Estimates, from a fitted model

# ML-estimated Debye temperature θ_D [K]; ML-estimated elastic modulus [GPa]; ML-estimated volume per atom V₀ [Å^3]; ML-estimated ΔH_f [eV atom⁻¹]
Rh3Si5YZn 440, 211, 15.04, -0.75
CoSeTi 390, 168, 14.55, -0.79
As2NiZn2 270, 87, 16.56, -0.30
FFeO10P3Rb 380, 63, 14.23, -2.32
AgP2Y 350, 127, 18.83, -0.87
phosphorus mononitride 530, 138, 13.00, -0.02
Te2Ir0.9Pt0.1 200, 96, 23.7, -0.31
As2Cu2Li 270, 66, 16.17, -0.26
AsGaH12N3 280, 19.2, 10.50, -0.23
B3LaRh 480, 249, 12.54, -0.65
BaNiSe2 240, 56, 24.4, -1.26
La2Si5Te3 270, 80, 25.5, -0.77
Bi2Sc3Sn2Ti 250, 94, 23.3, -0.66
Fe0.1Pd0.9 290, 164, 14.51, -0.08
Cr5Cu4S17 370, 102, 16.72, -0.59
Ag2Br8K3Nd 140, 21.1, 32.4, -1.65
IrTaTi 340, 287, 16.04, -0.72
LuInNi4 [F-43m] 300, 158, 14.16, -0.42
MgNiSn 330, 105, 18.30, -0.30
YTlAu 200, 108, 22.8, -0.67
RhSbSc 280, 145, 18.68, -1.03
BaRu2 160, 64, 21.2, 0.17
Ag4Ge4Yb3 220, 89, 19.60, -0.47
B4WY 700, 443, 10.56, -0.64